ML estimates for possibly hypothetical materials

Formula	Space group	Case	Method	Remark	Result
C6Lu3Ti	Ia-3	-	ML-r2SCAN	-	predicted electronic band gap 0.0 eV
Sr4In2S5	R-3m	-	ML-GW (G0W0 from r2SCAN)	-	predicted electronic band gap 2.2 eV
Br14ClCs12H3Sb2	Pnma	-	ML-r2SCAN+rVV10	-	effective mass of holes 17 mₑ
AlBaSSc2Se4	Cmcm	-	ML-r2SCAN+rVV10	-	bulk modulus K 57 GPa
TiSiBN glass (atomic ratio Ti:Si:B:N = 31:25:18:26, 2.934 g/cm3)	-	-	ML-r2SCAN+rVV10	a learned potential made the glass	Young's modulus of elasticity 255 GPa
monoclinic lead sesquioxide (100) on an orthorhombic Bi2MoO6(100) substrate	-	-	ML-r2SCAN+rVV10	this method failed a lab check	work of separation 0.7 J m-2
Ba2Bi2CaMg6Sb4	P-1	-	ML-HSE06	-	predicted electronic band gap 1.2 eV
Ba4LaCrTi4O15	Cmmm	(100) surface, from the bulk band edges	ML-r2SCAN+U	-	E_vac − E_VBM 4.8 eV
SbH3C2O4F6	Cc	-	ML-r2SCAN+rVV10	-	rigidity modulus 8 GPa
CsCu3Se3	Pmm2	-	ML-r2SCAN	-	heat of formation -0.5 eV atom⁻¹
face-centered cubic platinum(100) on a Chevrel-phase Mo3Te4(11-20) substrate	-	-	ML-r2SCAN+rVV10	this method failed a lab check	work of separation 2.1 J m-2
Bi2CuP3Zn2	P6_3/mmc	-	ML-r2SCAN	without LO-TO splitting	maximum zone-center phonon frequency (no LO-TO splitting) 325 cm^-1
B2 HoHg(100)/tetragonal zinc fluoride (110)	-	-	ML-r2SCAN+rVV10 with HSE06 band edges	this method failed a lab check; 4f levels left out	n-type barrier height 0.5 eV
GaGeSbTeSe glass (atomic ratio Ga:Ge:Sb:Te:Se = 20:13:5:50:12)	-	-	ML-r2SCAN+D3	a learned potential made the glass	ΔEf -0.2 eV atom⁻¹
CdCrO8P2Sr	P-1	-	ML-r2SCAN+U and HSE06	-	static εr 10
amorphous Hf48Sb11As13Te28	-	-	ML-r2SCAN with HSE06's shift	a learned potential made the glass; this method failed a lab check	predicted Tauc band gap 1.9 eV
KBa2AlSe4	I-42m	K vacancy	ML-HSE06	further charges may be stable	acceptor ionization energy (0/-) 0.5 eV
AsGa3Se3	Cm	300 K	ML-r2SCAN+rVV10	-	isotopically pure lattice thermal conductivity 8 W m-1 K-1
CaNa3O16TbW4	P-1	-	ML-HSE06	4f levels left out	predicted electronic band gap 5.6 eV
defect chalcopyrite zinc aluminum telluride	-	N atom occupying a Te lattice site (N_{Te})	ML-r2SCAN+rVV10 with HSE06 band edges	further charges may be stable	acceptor ionization energy (0/-) 0.2 eV
BaMg2O3	Immm	-	ML-r2SCAN	-	isotope-pure κph at room temperature, averaged over directions (BTE, r2SCAN) 9 W m-1 K-1
B4Co4Nb2NiRu2	Cmmm	-	ML-r2SCAN	-	unscreened plasma frequency 2.7 eV
Si3S7 glass	-	-	ML-r2SCAN with HSE06's shift	a learned potential made the glass; this method failed a lab check	predicted Tauc band gap 3.5 eV
C4Cu2Ga3	P6_3/mmc	-	ML-r2SCAN	-	bulk modulus K 150 GPa